# Machine-learning estimates for possibly hypothetical materials (not calculations)

Crystal; Space group; Theory; Shear modulus [GPa]
ScPd2Ga2; C2, no. 5; ML-r²SCAN; 40.6
Li2MgSnTe4; I-42m, no. 121; ML-r²SCAN; 10.9
Ga10Co6Sb5W9; P1, no. 1; ML-r²SCAN; 80
Ca2Au3In2; Cmcm; ML-r²SCAN; 20.5
Hf3Ni2Ru; P4/mmm, no. 123; ML-r²SCAN; 62
Hf2Ti4V2SiSe17; P4/mmm, no. 123; ML-r2SCAN+rVV10; 25.6
WReSi4; Cmmm, no. 65; ML-r²SCAN; 179
Ba3Ni2C6; R-3m, no. 166; ML-r2SCAN+rVV10; 28.3